Properties predicted by machine learning

SrBiVO5 (P1), Bi and V on each other's sites, charge: 0 by ML-r²SCAN => formation energy of a pair of neighbouring anti-site defects 2.30 eV
Ca$_5$Pd$_6$Sn (Immm), Pd–Ca exchange defect, charge: 0 by ML-r²SCAN => formation energy of a pair of neighbouring anti-site defects 1.60 eV
Cd$_7$HgO$_8$ (F$\bar{4}$3m), Cd–Hg exchange defect, charge: 0 by ML-r2SCAN+rVV10 => formation energy of a pair of neighbouring anti-site defects -0.14 eV
TaAsNBr7 (P21/c), Br_N–N_Br double antisite, charge: 0 by ML-r2SCAN+rVV10 => formation energy of a pair of neighbouring anti-site defects 3.22 eV
AgCsS$_2$Zn (Cmme), Zn–Cs exchange defect, charge: 0 by ML-r2SCAN+rVV10 => formation energy of a pair of neighbouring anti-site defects 3.33 eV
HfZr4N6 (Cmcm), Zr and Hf on each other's sites, charge: 0 by ML-r²SCAN => formation energy of a pair of neighbouring anti-site defects -0.02 eV
CsKS$_3$Sn (C2/m), Cs–K exchange defect, charge: 0 by ML-r2SCAN+rVV10 => formation energy of a pair of neighbouring anti-site defects 0.37 eV
CuMnSTe (R3m), S–Te exchange defect, charge: 0 by ML-r²SCAN => formation energy of a pair of neighbouring anti-site defects 0.03 eV
As$_6$Co$_5$CsRaTa$_4$ (R3), Cs–Ra exchange defect, charge: 0 by ML-r²SCAN => formation energy of a pair of neighbouring anti-site defects 1.02 eV
HfSc (P4/mmm), Sc–Hf exchange defect, charge: 0 by ML-r²SCAN => formation energy of a pair of neighbouring anti-site defects 0.11 eV
AuCuZn$_2$ (I$\bar{4}$m2), Cu–Au exchange defect, charge: 0 by ML-r²SCAN => formation energy of a pair of neighbouring anti-site defects 0.07 eV
ThZrNbSb (P2/m), Sb and Nb on each other's sites, charge: 0 by ML-r²SCAN => formation energy of a pair of neighbouring anti-site defects 0.97 eV
Ca3Bi2O7 (P-43m), Ca and Bi on each other's sites, charge: 0 by ML-r2SCAN+U => formation energy of a pair of neighbouring anti-site defects 0.35 eV
GeRu (P$\bar{6}$m2), Ge–Ru exchange defect, charge: 0 by ML-r²SCAN => formation energy of a pair of neighbouring anti-site defects 2.78 eV
FHg3 (P63/mmc), Hg and F on each other's sites, charge: 0 by ML-r²SCAN => formation energy of a pair of neighbouring anti-site defects 1.47 eV
AlLiNa$_2$P$_2$ (Cmce), Na–Al exchange defect, charge: 0 by ML-r2SCAN+rVV10 => formation energy of a pair of neighbouring anti-site defects 2.14 eV
AsGa (Fm$\bar{3}$m), As–Ga exchange defect, charge: 0 by ML-r²SCAN => formation energy of a pair of neighbouring anti-site defects 0.82 eV
RhTi$_2$ (I4/mmm), Rh–Ti exchange defect, charge: 0 by ML-r²SCAN => formation energy of a pair of neighbouring anti-site defects 2.04 eV
CuIn$_3$Sr (I$\bar{4}$m2), In–Cu exchange defect, charge: 0 by ML-r²SCAN => formation energy of a pair of neighbouring anti-site defects 0.16 eV
FSTm (P4/nmm), F–S exchange defect, charge: 0 by ML-r²SCAN => formation energy of a pair of neighbouring anti-site defects 2.28 eV
BaCa$_6$Sr$_2$ (P4$_2$/mnm), Sr–Ca exchange defect, charge: 0 by ML-r²SCAN => formation energy of a pair of neighbouring anti-site defects -0.14 eV
Au$_2$RuTe$_3$ (P$\bar{3}$1m), Te–Au exchange defect, charge: 0 by ML-r²SCAN => formation energy of a pair of neighbouring anti-site defects 1.74 eV
CaCuGa$_2$O$_4$ (P$\bar{6}$m2), Ca–Cu exchange defect, charge: 0 by ML-r²SCAN => formation energy of a pair of neighbouring anti-site defects 2.09 eV
Sc2CN (P4/mmm), C and N on each other's sites, charge: 0 by ML-r²SCAN => formation energy of a pair of neighbouring anti-site defects -0.26 eV